ML estimates for materials that may not exist.

We ran ML-r²SCAN+rVV10 with HSE06 band edges on a S-for-Se substitution (S(Se)) in Ga1 Se1 [P6_3/mmc] (in the growth that favours it most) (remark: further charges may be stable) and found that its ΔHf (EF = E_VBM + Eg/2) is 0.1 eV. When Mg1 O6 Ra2 U1 [Fm-3m] is calculated with ML-r2SCAN, the conduction-band effective mass is 32 m₀. When Al3 Hg1 Li1 S12 Si3 [P-3] is calculated with ML-HSE06, the predicted energy gap is 3.1 eV. When Ra diffusing interstitially in Pb1 Ra1 Se2 Te2 [R3] (ion charge: 2, path: the easiest) is calculated with ML-HSE06 on a learned potential's paths, the E_mig is 0.4 eV. We ran ML-r²SCAN+rVV10 on Ta(110) on CaTiO3(001) (orthorhombic perovskite structure) (remark: this method failed a lab check) and found that its interfacial work of separation is 2.3 J/m^2. When a PdAs2 contact on O-terminated diamond(110) is calculated with ML-r²SCAN with HSE06 band edges (remark: this method failed a lab check), the n-type SBH is 3.4 eV. We ran ML-r2SCAN on KIr4Si3 [P4/mmm] and found that its predicted energy gap is 0.0 eV. We ran ML-r2SCAN on Al1 As1 O3 [R-3] and found that its hole effective mass is 1.2 m₀.